Output of a DFT surrogate (not first-principles results):

Within ML-r2SCAN, the V_O (q = 0) defect in MnGa2SbO8 (space group Cmmm, #65) (O-rich growth conditions) is found to have a formation energy of 1.00 eV.

Within ML-r2SCAN, a neutral Cd vacancy in Cd2As2O7 (space group C2/m) (Cd-rich) is found to have a formation energy of 6.89 eV.

Within ML-r2SCAN, the V_Au (q = 0) defect in BaAu2Ga2 (space group I4/mmm, #139) (Au-rich growth conditions) is found to have a formation energy of 1.18 eV.

The V_Al (q = 0) defect in YHfAl (space group Ima2, #46) (Al-rich growth conditions) was studied in ML-r2SCAN, where its formation energy equals 2.48 eV.

The V_O (q = 0) defect in CePuO4 (space group R-3m, #166) (O-rich growth conditions) was studied in ML-HSE06, where its formation energy equals 3.94 eV.

The V_S (q = 0) defect in K2HfS3 (space group C2/m, #12) (S-rich growth conditions) was studied in ML-r2SCAN, where its formation energy equals 4.78 eV.

The V_Pt (q = 0) defect in Ca2Pt3Zr (space group R-3m, #166) (Pt-rich growth conditions) was studied in ML-r2SCAN, where its formation energy equals 2.99 eV.

Within ML-r2SCAN+rVV10, the V_S (q = 0) defect in Ba6S5 (space group C2/m, #12) (S-rich growth conditions) is found to have a formation energy of 5.36 eV.

Within ML-r2SCAN+U, the V_O (q = 0) defect in FeCo(AsO4)2 (space group I-4, #82) (O-rich growth conditions) is found to have a formation energy of 2.16 eV.

Within ML-r2SCAN+rVV10, the V_As (q = 0) defect in Th4AuAs3 (space group Pm-3m, #221) (As-rich growth conditions) is found to have a formation energy of 4.48 eV.

Within ML-r2SCAN, the V_Co (q = 0) defect in Co5Ni6Rh (space group Cmmm, #65) (Co-rich growth conditions) is found to have a formation energy of 1.70 eV.

Within ML-r2SCAN, the V_O (q = 0) defect in AcGaWO6 (space group P312, #149) (O-rich growth conditions) is found to have a formation energy of 5.13 eV.

The V_Sb (q = 0) defect in InSbPb4F12 (space group Cmc21, #36) (Sb-rich growth conditions) was studied in ML-r2SCAN, where its formation energy equals 3.52 eV.

A neutral W vacancy in SrMg2WO6 (space group P21/c) (W-rich) was studied in ML-r2SCAN, where its formation energy equals 15.42 eV.

Within ML-r2SCAN, a neutral Zr vacancy in La3Hf4Zr8Sc2Hg (space group R-3m) (Zr-rich) is found to have a formation energy of 1.55 eV.

Within ML-r2SCAN+rVV10, the V_Nb (q = 0) defect in sodium hexafluoroniobate (space group P21/c, #14) (Nb-rich growth conditions) is found to have a formation energy of 16.49 eV.